SnAs2Te4 (space group C2/m), (101) surface by ML-r2SCAN+rVV10 -> surface energy 0.3 J/m2
Ac3Te2Se2(111) surface (space group No. 199) by ML-r2SCAN -> surface energy 0.5 J/m2
Zr2W3Nb(10-11) surface (space group No. 194) by ML-r2SCAN -> surface energy 3.0 J/m2
Ti5VSe10(11-1) surface (space group No. 2) by ML-r2SCAN+rVV10 -> surface energy 0.5 J/m2
KBiTe2(101) surface (space group No. 141) by ML-r2SCAN+rVV10 -> surface energy 0.3 J/m2
GaAl2As3(001) surface (space group No. 44) by ML-r2SCAN -> surface energy 1.0 J/m2
TbSnGe(151) surface (space group No. 63) by ML-PBEsol -> surface energy 1.0 J/m2
Ca2Fe2CP2(100) surface (space group No. 12) by ML-PBEsol -> surface energy 1.3 J/m2
TlSn8W6(105) surface (space group No. 12) by ML-r2SCAN -> surface energy 0.9 J/m2
Sc3Cd2C (space group P4132), (211) surface by ML-r2SCAN -> surface energy 1.4 J/m2
Sc5CoAu2 (space group Pbam), (210) surface by ML-r2SCAN -> surface energy 1.3 J/m2
K2ThTe3O12(010) surface (space group No. 62) by ML-r2SCAN -> surface energy 0.8 J/m2
BaSnGe2F8 (space group Immm), (103) surface by ML-r2SCAN -> surface energy 0.2 J/m2
Zr4Pd2In4Ge(001) surface (space group No. 10) by ML-r2SCAN -> surface energy 1.3 J/m2
Mg6S11(110) surface (space group No. 2) by ML-r2SCAN+U+rVV10 -> surface energy 0.5 J/m2
ZrP2O7(021) surface (space group No. 15) by ML-r2SCAN -> surface energy 0.9 J/m2